Estimated by a model fitted to DFT

We ran estimated HSE06 on the La_Zr-Te_O complex in monoclinic ZrO2 (remark: shallow levels aren't counted) and found that its (+6/+5) level measured from the valence band maximum is 0.05 eV.

When the +1 state of the interstitial Sc atom in GaAs (F-43m) (zinc-blende) is calculated with ML-estimated r2SCAN, the rate-limiting migration barrier is 1.34 eV.

We ran ML-HSE06 on a complex of C substituting for O and a Fe interstitial in monoclinic HfO2 (remark: shallow levels aren't counted) and found that its transition level above valence band (-1/-2) is 4.45 eV.

We ran estimated HSE06 on Zn on Ga's site next to interstitial O in monoclinic Ga2O3 and found that its energy lowering upon pairing, Zn_Ga(-1) + O_i(0) → Zn_Ga–O_i(-1) is 0.18 eV.

When Li on Ti's site next to Y on Ti's site in rutile TiO2 (P42/mnm) is calculated with ML-predicted HSE06, the binding energy (attraction positive) for Li_Ti(-1) + Y_Ti(0) → Li_Ti–Y_Ti(-1) is 0.57 eV.

We ran ML-HSE06 on a vacant Si site and a single Si atom replacing C side by side in 4H-SiC and found that its reaction energy gain for Si_C(0) + v_Si(0) → Si_C–v_Si(0) is 2.62 eV.

We ran surrogate HSE06 on I on O's site next to Na on Si's site in low quartz (SiO2) and found that its neutral complex dissociation energy is 8.8 eV.

When Cl occupying one Si site with Pd substituting for Si as its nearest neighbour in silicon is calculated with ML-predicted HSE06 (remark: shallow levels aren't counted), the transition level above valence band (+2/+1) is 0.46 eV.

We ran surrogate HSE06 on Be on C's site next to Be on C's site in diamond and found that its defect-pair binding energy for Be_C(-2) + Be_C(-1) → Be_C–Be_C(-3) is -1.48 eV.

We ran estimated r2SCAN on the interstitial Cr atom [+2] in Al2O3 (corundum) and found that its kinetic barrier to long-range diffusion is 3.79 eV.

When the first-neighbour pair formed by S occupying one O site and the Re_Ga substitutional defect in InGaZnO4 (P2/m) (an ordered alloy) is calculated with ML-predicted HSE06 (remark: shallow levels aren't counted), the charge transition level (+6/+4) below the conduction band minimum is 2.68 eV.

When Lu on the B site paired with an extra, interstitial Fe atom in h-BN (P63/mmc) is calculated with surrogate HSE06, the charge-conserving binding energy for Lu_B(+1) + Fe_i(+1) → Lu_B–Fe_i(+2) is 1.15 eV.

When silver hopping via vacancies in NiSi2 (Fm-3m) (fluorite-type, on Si's site, paired with a vacancy of Si) is calculated with estimated r2SCAN, the migration energy is 1.78 eV.

When the Li-on-Al substitution as a nearest neighbour of a single Cr interstitial in wurtzite AlN is calculated with estimated HSE06 (remark: shallow levels aren't counted), the transition level above valence band (+2/+1) is 0.94 eV.

When a complex of Ta at a Hf site and a Ta_Hf substitution in Hf0.5Zr0.5O2 in hafnia's polar orthorhombic form, with Hf and Zr in alternate (001) planes is calculated with ML-HSE06, the binding energy (positive if they attract) (Ta_Hf(0) + Ta_Hf(0) → Ta_Hf–Ta_Hf(0)) is 0.23 eV.

When Be migration by the interstitial mechanism in GeO2 (P42/mnm) (rutile, charge +2) is calculated with ML-estimated r2SCAN, the migration enthalpy is 0.62 eV.

When Na on Si's site next to interstitial Mn in beta-Si3N4 is calculated with ML-HSE06 (remark: shallow levels aren't counted), the ε(+2/+1) above the valence band maximum is 0.81 eV.

When a complex of calcium at a gallium site and hafnium in place of one gallium atom in wurtzite GaN is calculated with ML-HSE06 (remark: shallow levels aren't counted), the transition level above valence band (+1/0) is 0.15 eV.

When a nearest-neighbor pair of substitutional P on the O sublattice and Al substituting for Sn in rutile SnO2 is calculated with estimated HSE06 (remark: shallow levels aren't counted), the location of ε(+2/0) above the valence band edge is 2.2 eV.

When He_int in fluorite-type CoSi2 is calculated with ML-predicted r2SCAN, the rate-limiting migration barrier is 0.36 eV.

When Zn on Ge's site next to Zn on Ge's site in germanium is calculated with ML-HSE06, the fixed-charge binding energy for Zn_Ge(-2) + Zn_Ge(-2) + h⁺ → Zn_Ge–Zn_Ge(-3) is -0.75 eV.

We ran surrogate r2SCAN on chlorine migration by the interstitial mechanism in In2O3 (Ia-3) (bixbyite, charge +3) and found that its energy barrier for diffusion (excluding formation) is 1.64 eV.